{"formula": "Ca2RhIn3B4", "sg": "P-4m2", "xc": "ML-r²SCAN", "plasma frequency [eV]": 3.95}
{"formula": "Sr3LaZn2Au14", "sg": "P-1", "xc": "ML-r²SCAN", "plasma frequency [eV]": 3.80}
{"formula": "La2Pt6P5", "sg": "I4/mmm", "xc": "ML-r²SCAN", "plasma frequency [eV]": 3.55}
{"formula": "MoIrO4", "sg": "Cmmm", "xc": "ML-r²SCAN", "plasma frequency [eV]": 2.81}
{"formula": "Sm3Mg4In4Fe7Ge4", "sg": "P4/nmm", "xc": "ML-r²SCAN", "plasma frequency [eV]": 2.25}
{"formula": "Mg6AgZn2", "sg": "P-62m", "xc": "ML-r²SCAN", "plasma frequency [eV]": 6.08}
{"formula": "FrCs3Ti12Pb36", "sg": "P4mm", "xc": "ML-r²SCAN", "plasma frequency [eV]": 2.37}
{"formula": "Zr2TaBa5", "sg": "Pbam", "xc": "ML-r²SCAN", "plasma frequency [eV]": 1.66}
{"formula": "LaYPdAu", "sg": "F-43m", "xc": "ML-r²SCAN", "plasma frequency [eV]": 5.30}
{"formula": "Mg8PdSn2", "sg": "Immm", "xc": "ML-r²SCAN", "plasma frequency [eV]": 4.33}
{"formula": "LaPt2In7", "sg": "I4/mmm", "xc": "ML-r²SCAN", "plasma frequency [eV]": 5.09}
{"formula": "YIrB4", "sg": "I4/mmm", "xc": "ML-r²SCAN", "plasma frequency [eV]": 2.38}
{"formula": "Bi2MoO5", "sg": "P21/c", "xc": "ML-r2SCAN+rVV10", "plasma frequency [eV]": 1.47}
{"formula": "In3La4Te8", "sg": "Cmmm", "xc": "ML-r2SCAN+rVV10", "plasma frequency [eV]": 1.98}
{"formula": "Fe17Ni12", "sg": "I-43m", "xc": "ML-r²SCAN", "plasma frequency [eV]": 4.51}
{"formula": "Co12Cu2Sn3IrAu", "sg": "P1", "xc": "ML-r²SCAN", "plasma frequency [eV]": 3.85}